{"compound": "amorphous 71GeO2·20SiO2·9TiO2", "method": "ML-r2SCAN+rVV10", "remark": "a learned potential made the glass", "formation energy [eV per atom]": -2.1}